Machine-learning estimates, not calculations

When Ag_La–Hf_La in A-La2O3 is calculated with ML-predicted HSE06, the association energy (isolated defects minus complex) for neutral pair from neutral constituents is 4.22 eV.
When Cd_La–Sn_Al in rhombohedral AlLaO3 is calculated with ML-predicted HSE06, the association energy (isolated defects minus complex) for Cd_La^-1 + Sn_Al^+1 -> (Cd_La–Sn_Al)^0 is 0.36 eV.
When As_O–Sc_Hf in polar orthorhombic HfO2 (Pca2_1) is calculated with ML-estimated HSE06, the association energy (isolated defects minus complex) for As_O^+3 + Sc_Hf^-1 -> (As_O–Sc_Hf)^+2 is 1.15 eV.
We ran ML-estimated HSE06 on interstitial Cl next to interstitial Ga in wurtzite GaN (P63mc) and found that its association energy (isolated defects minus complex) for Cl_i^-1 + Ga_i^+1 -> (Cl_i–Ga_i)^0 is 1.29 eV.
We ran surrogate HSE06 on Cu_i–O_i in α-quartz O2Si and found that its association energy (isolated defects minus complex) for Cu_i^+1 + O_i^0 -> (Cu_i–O_i)^+1 is 1.15 eV.
When La_Ge–Co_i in quartz-type GeO2 is calculated with ML-estimated HSE06, the association energy (isolated defects minus complex) for neutral pair from neutral constituents is 4.75 eV.
When Li_i–O_i in beta-Ga2O3 is calculated with ML-estimated HSE06, the association energy (isolated defects minus complex) for Fermi level in the middle of the gap is 0.31 eV.
We ran surrogate HSE06 on P_Si–S_N in β-N4Si3 and found that its association energy (isolated defects minus complex) for Fermi level in the middle of the gap is 0.09 eV.
When Co_i–H_i in CuAu-I ordered In0.5Ga0.5As (P-4m2) (an ordered alloy) is calculated with surrogate HSE06, the association energy (isolated defects minus complex) for neutral pair from neutral constituents is 0.04 eV.
When I_O–Vac_Hf in ordered Hf0.5Zr0.5O2 (Pc) (an ordered alloy) is calculated with surrogate HSE06, the association energy (isolated defects minus complex) for I_O^+5 + Vac_Hf^0 -> (I_O–Vac_Hf)^+5 is 6.31 eV.
We ran surrogate HSE06 on Cl on S's site next to I on S's site in 2H-MoS2 (P63/mmc) and found that its association energy (isolated defects minus complex) for Fermi level at the valence band maximum is -0.31 eV.
We ran estimated HSE06 on F_i–Li_i in 4H-CSi and found that its association energy (isolated defects minus complex) for Fermi level at the valence band maximum is 0.34 eV.